{"compound": "SmHfZr₄GeNbO₁₆", "space_group": "P2", "method": "ML-r²SCANh", "remark": "4f levels left out", "estimated band gap [eV]": 4.91}
{"compound": "NbV₇S₁₄ (niobium vanadium sulfide)", "space_group": "P3̄", "method": "ML-r2SCAN meta-GGA", "plasma frequency [eV]": 0.85}
{"compound": "Sc₃In₄BiTe₁₂ (scandium indium bismuth telluride)", "space_group": "P3̄m1", "method": "ML-r²SCAN+rVV10", "estimated band gap [eV]": 0.88}
{"compound": "amorphous SiO2/HfO2 with an oxide layer of 75% Sm and 25% Ho", "method": "ML-r2SCAN meta-GGA", "remark": "a learned potential made the glass; this method failed a lab check; the HfO2 is largely crystalline", "threshold shift [V]": -0.462}